1. Ba2Si2Bi (Cmmm, #65): ML-r²SCAN+rVV10 ρλ product along the best axis 23.5 ×10⁻¹⁶ Ω m²
2. V15In2Ga2Ge3Rh12 (Cm, #8): ML-r2SCAN ρλ product along the best axis 21.7 ×10⁻¹⁶ Ω m²
3. Y7ScPoBi7 (P6/mmm, #191): ML-r2SCAN ρλ product along the best axis 45.3 ×10⁻¹⁶ Ω m²
4. Zr2TiZn5 (Cm): ML-r2SCAN ρλ product along the best axis 19.1 ×10⁻¹⁶ Ω m²
5. DyW (Cmmm, #65): ML-r2SCAN ρλ product along the best axis 9.5 ×10⁻¹⁶ Ω m²
6. LaZr2Si2 (I4/mmm, #139): ML-r2SCAN ρλ product along the best axis 15.6 ×10⁻¹⁶ Ω m²
7. La3Ni3Si7 (Amm2, #38): ML-r2SCAN ρλ product along the best axis 19.4 ×10⁻¹⁶ Ω m²
8. ZnHf2N (R-3m, #166): ML-r2SCAN ρλ product along the best axis 13.5 ×10⁻¹⁶ Ω m²
9. CaNi2Cu2Al (Cmmm, #65): ML-r2SCAN ρλ product along the best axis 8.0 ×10⁻¹⁶ Ω m²
10. Y5Co6Au4C5 (P21/c): ML-r2SCAN ρλ product along the best axis 27.6 ×10⁻¹⁶ Ω m²
11. La4FeZn8 (Pmm2, #25): ML-r2SCAN ρλ product along the best axis 19.6 ×10⁻¹⁶ Ω m²
12. La8Si (I4/mmm, #139): ML-r2SCAN ρλ product along the best axis 15.0 ×10⁻¹⁶ Ω m²
13. Sc3AuN (R-3c, #167): ML-r2SCAN ρλ product along the best axis 16.2 ×10⁻¹⁶ Ω m²
14. Au3CoCu (C2/m, #12): ML-r2SCAN ρλ product along the best axis 12.0 ×10⁻¹⁶ Ω m²
15. Ca2GeGa (Amm2): ML-r2SCAN ρλ product along the best axis 18.6 ×10⁻¹⁶ Ω m²
16. V3Pd12Cu (P4/mmm, #123): ML-r2SCAN ρλ product along the best axis 11.2 ×10⁻¹⁶ Ω m²